Values estimated by a neural network

Compound & Symmetry & Theory & Universal anisotropic index \\
\hline
DyIr2P2 & Fddd & ML-r²SCAN & 1.07 \\
Pd5 Si10 Sr3 Zr2 & P21/m, monoclinic & ML-r²SCAN & 0.32 \\
In3 Po2 Se2 & C2/m, monoclinic & ML-r²SCAN & 0.57 \\
Cl2 Pr3 S5 Sb1 & Cc, monoclinic & ML-r²SCAN & 0.32 \\
LaY5MgTiO2 & C2 & ML-r²SCAN & 0.30 \\
Mg3CoSn2Ru & P42/mmc & ML-r²SCAN & 0.64 \\
Cu1 Nb2 Pt9 & P4/mmm, tetragonal & ML-r²SCAN & 0.34 \\
calcium tellurate (CaTeO4) & I41/a, tetragonal & ML-r²SCAN & 0.55 \\
Ca2 Ge1 Pt1 Si2 & Fmmm, orthorhombic & ML-r²SCAN & 0.80 \\
As1 Ni7 P2 & I4/mmm, tetragonal & ML-r²SCAN & 0.54 \\
Dy1 Te2 Tl1 & R-3m, rhombohedral & ML-r2SCAN+rVV10 & 0.99 \\
Sn5Ag4Al & P4/mmm & ML-r²SCAN & 3.1 \\
Ca2 Co3 Cu1 Ge4 & P-4m2, tetragonal & ML-r²SCAN & 0.244 \\
Co2 Ga1 Y1 & I41/amd, tetragonal & ML-r²SCAN & 0.85 \\
Ba1 O7 Si2 Ti1 & C2, monoclinic & ML-r²SCAN & 0.90 \\
Al8 B20 Fe8 Lu1 Zr1 & P1, triclinic & ML-r²SCAN & 0.137 \\
Ce1 Mn3 & Pnma, orthorhombic & ML-r²SCAN & 0.239 \\
LaGa4Ag & P-62m & ML-r²SCAN & 0.44 \\
As1 Te3 Y4 & I4/mmm, tetragonal & ML-r²SCAN & 1.98 \\
Au1 Fe1 O6 Yb2 & R3, rhombohedral & ML-r2SCAN+U & 0.31 \\
Pd4 Sn1 Y1 & C2/m, monoclinic & ML-r²SCAN & 3.2 \\
As6 Hf1 Ta4 W1 & P3m1, trigonal & ML-r²SCAN & 0.77 \\
Ba2Bi2O5 & Pnma & ML-r²SCAN & 0.45 \\
Ga1 Ge1 Rh1 & F-43m, cubic & ML-r²SCAN & 0.40 \\
Cr9H7FO2S & P-1 & ML-r2SCAN+rVV10 & 1.16 \\
Ba4TiHf3O12 & R-3m & ML-r²SCAN & 0.092 \\
P1 Sb3 Te3 & Cm, monoclinic & ML-r2SCAN+rVV10 & 2.26 \\
La2Fe2Pt & Immm & ML-r²SCAN & 1.56 \\
Ge1 O12 S3 Zn1 & R3c, rhombohedral & ML-r²SCAN & 1.61 \\
La2 Pb3 Sc1 & R-3m, rhombohedral & ML-r²SCAN & 0.82 \\
Ca2 Ga2 Zn5 & P4/mmm, tetragonal & ML-r²SCAN & 1.31 \\
Si12 Yb1 & Fm-3m, cubic & ML-r²SCAN & 0.135 \\